Estimates, from a fitted model

For each compound: ML-estimated fundamental gap [eV]; ML-estimated formation enthalpy per atom [eV/at.]
Cu6PS5I, 2.15 -0.32
Cr0.4V0.6S, 0.32 -1.06
YMgSi4N7, 5.06 -1.43
Sr9Au2O12 (space group Pnma), 2.51 -2.53
Bi6WSe12, 0.59 -0.31
Cs0.6CaK0.4Cl3 (space group Pm-3m, #221), 7.87 -2.62
ZnSc2S3.7Se0.3, 2.02 -1.83
GaH6Br3O3, 5.14 -1.08
CaIn2Ge4Ir4, 0.26 -0.51
Y2V2TePbO8, 1.92 -2.69
La2Mn0.95Mg0.05SeO6, 2.84 -2.70
CsInTe2O6, 3.90 -1.51
EuSe3, 0.83 -1.23
KH5C3SN2O4, 3.78 -0.76
MnC2(ON)2, 4.59 -0.76
Rb3As6.3S0.7, 1.16 -0.50
NaNb0.5Ru0.5O2F, 1.66 -2.36
CeFe2B4P2O13, 2.95 -2.60
Eu2Ca3Cl2O5, 2.88 -3.26
La4InSbSe9, 1.50 -1.67
Na2CdSi2S6 (space group Cc), 3.29 -1.05
Cs4EuPt2F15, 2.81 -2.67
ordered MgSn0.5Ge0.5P2 (space group I-4, #82), 1.97 -0.41
Pb2.7Sn0.3O4, 2.48 -1.19